Compound & Symmetry & System & Method & Remark & Result \\
\hline
FeRh2 & Pnma & Rh and Fe on each other's sites, charge: 0 & ML-r2SCAN meta-GGA & - & antisite pair formation energy (nearby sites) 0.2 eV \\
Y$_3$PtZn$_3$ & #44 & - & ML-r2SCAN meta-GGA & - & formation energy -0.6 eV atom⁻¹ \\
glassy SiGaAlNaO$_x$ (Si:Ga:Al:Na = 42:28:26:4) & - & - & ML-r²SCAN with HSE06's shift & a learned potential made the glass; this method failed a lab check & predicted optical gap E$_{opt}$ from Tauc extrapolation 4.9 eV \\
interface between V$_3$Sn and BP(001) & - & - & ML-r2SCAN meta-GGA & - & interfacial energy 1.2 J m⁻² \\
Ba3Pd2Rh & Pnma & - & ML-r2SCAN meta-GGA & - & formation energy -0.4 eV atom⁻¹ \\
Ti$_5$ScC$_5$ & #123 & - & ML-r2SCAN meta-GGA & - & shear modulus 158 GPa \\
Ba$_{13}$Al$_3$CrCu$_6$Si$_3$O$_{33}$ & #43 & - & ML-r2SCAN meta-GGA & - & shear modulus 44 GPa \\
Pd(111)/monolayer GeSe & - & - & ML-r²SCAN+rVV10 with HSE06 band edges & this method failed a lab check & Schottky barrier Φ$_n$ 0.9 eV \\